formula, space group, case, method, remark, result
W2SnZr5Hf2N9, R3, -, ML-r2SCAN+rVV10, -, density ρ 10.0 g/cm3
AuPd6Mg5, Immm, -, ML-r2SCAN meta-GGA, -, maximum plasma frequency 6.55 eV
InCdSbTe, R3m, "Cd-on-In antisite (CdIn), Δμ at the growth limit of lowest defect ΔH_f", ML-r2SCAN+rVV10 with HSE06 band edges, further charges may be stable, energy of formation for net charge -1 with the electron chemical potential at the VBM 0.77 eV
Ba4Ag2Ge, I4/mmm, -, ML-r2SCAN meta-GGA, -, daylight transmittance of a 10 nm film 42.4 %
Fm-3m CdO(100) covered by Fm-3m TmN(100), -, -, ML-r2SCAN+rVV10 with HSE06 band edges, 4f levels left out, conduction band offset (TmN relative to CdO) 1.56 eV
Al4Ni2Sc5, Pbam, -, ML-r2SCAN meta-GGA, -, Debye temperature θ_D 484 K
SrMgTa3GaSi3, Pnma, -, ML-r2SCAN meta-GGA, -, second-order elastic constant C66 93.0 GPa
Bi3GdO6, Pnna, -, ML-r2SCAN+rVV10, -, magnetization M 0.000 μB per atom
CuHf2Sb8, P4/mmm, -, ML-r2SCAN meta-GGA, -, absorptive part of the interband relative permittivity at 0.75 eV 68
WC-ended W2C(110)/Al(111) interface, -, -, ML-r2SCAN+rVV10, this method failed a lab check, "min(W_sep, 2γ_metal) 2.02 J/m2"
InNb4Na, P4/nmm, -, ML-r2SCAN meta-GGA, -, vibrational Helmholtz free energy at 50 K 27.3 meV atom⁻¹
Au8CuInAl6, Pm-3m, -, ML-r2SCAN meta-GGA, -, cohesive energy 3.72 eV per atom